# Predictions of a model fitted to DFT (not simulated directly)

ML-HSE06 run on La9Zn2B3S20 (Cmc21), (011) surface, from the bulk band edges finished: conduction band minimum below the vacuum level = 3.44 eV